{"compound": "Sr2LaScO5", "space_group": "Pm", "method": "ML-HSE06 hybrid DFT", "estimated Eg [eV]": 4.76}
{"compound": "SrHgTeS", "space_group": "P-1", "method": "ML-HSE06 hybrid DFT", "estimated Eg [eV]": 1.85}
{"compound": "GaNbO4 (gallium niobium oxide)", "space_group": "Pnc2", "method": "ML-HSE06 hybrid DFT", "estimated Eg [eV]": 4.75}
{"compound": "Ti3Cu2C2 (titanium copper carbide)", "space_group": "R-3m", "method": "ML-HSE06 hybrid DFT", "estimated Eg [eV]": 0.00}
{"compound": "CoRhSb2 (cobalt rhodium antimonide)", "space_group": "Pmma", "method": "ML-HSE06 hybrid DFT", "estimated Eg [eV]": 0.00}
{"compound": "Mg2Zr3O8", "space_group": "P4332", "method": "ML-evGW0", "estimated Eg [eV]": 7.06}
{"compound": "SrSO4", "space_group": "I4_1/amd", "method": "ML-HSE06 hybrid DFT", "estimated Eg [eV]": 7.87}
{"compound": "RbMgCl3 (rubidium magnesium chloride)", "space_group": "Pm-3m", "method": "ML-HSE06 hybrid DFT", "estimated Eg [eV]": 5.96}
{"compound": "Li7Sn2I4Br7", "space_group": "P1", "method": "ML-HSE06 hybrid DFT", "estimated Eg [eV]": 3.10}
{"compound": "TaNa15As16 (tantalum sodium arsenide)", "space_group": "I-43m", "method": "ML-HSE06 hybrid DFT", "estimated Eg [eV]": 1.37}
{"compound": "Ra(GaH4)2", "space_group": "Pbcn", "method": "ML-HSE06 hybrid DFT", "estimated Eg [eV]": 5.35}
{"compound": "BiGa3O6", "space_group": "R-3", "method": "ML-HSE06 hybrid DFT", "estimated Eg [eV]": 4.00}
{"compound": "Na4TaIn2Cu2AsO12", "space_group": "Cc", "method": "ML-HSE06 hybrid DFT", "estimated Eg [eV]": 3.45}
{"compound": "ZrCu3Te8", "space_group": "P-4", "method": "ML-HSE06 hybrid DFT", "estimated Eg [eV]": 0.00}
{"compound": "TlBa2InV2O10", "space_group": "P-1", "method": "ML-HSE06 hybrid DFT", "estimated Eg [eV]": 3.81}
{"compound": "KNa13LaTcSi4O20", "space_group": "P1", "method": "ML-HSE06 hybrid DFT", "estimated Eg [eV]": 2.21}